Predictions of a model fitted to DFT (not calculations)

[ML-r2SCAN meta-GGA] Ba3MgAl8 (#160): ratio of bulk to shear moduli (K/G) = 1.68
[ML-r2SCAN meta-GGA] CaAu3In2 (#99): ratio of bulk to shear moduli (K/G) = 5.03
[ML-r2SCAN meta-GGA] Ag3TaTeO2S (#8): ratio of bulk to shear moduli (K/G) = 3.16
[ML-r2SCAN meta-GGA] La3TaMn4Al4Si3Ge (#143): ratio of bulk to shear moduli (K/G) = 1.43
[ML-r2SCAN meta-GGA] Am3Nb2Se7 (#139): ratio of bulk to shear moduli (K/G) = 2.04
[ML-r2SCAN meta-GGA] Hf6MnAg (#139): ratio of bulk to shear moduli (K/G) = 2.12
[ML-r2SCAN meta-GGA] N2ZrIrAu2Al3 (#38): ratio of bulk to shear moduli (K/G) = 2.29
[ML-r2SCAN meta-GGA] Sn4Mo9Ru3W6 (#164): ratio of bulk to shear moduli (K/G) = 2.19
[ML-r2SCAN meta-GGA] Na2Cu4Te3 (#12): ratio of bulk to shear moduli (K/G) = 2.51
[ML-r2SCAN meta-GGA] Hf5TaN6 (#12): ratio of bulk to shear moduli (K/G) = 1.86
[ML-r2SCAN meta-GGA] Zn2AlPO6 (#15): ratio of bulk to shear moduli (K/G) = 2.43
[ML-r2SCAN meta-GGA] Zn2IrCu (Fm-3m): ratio of bulk to shear moduli (K/G) = 4.26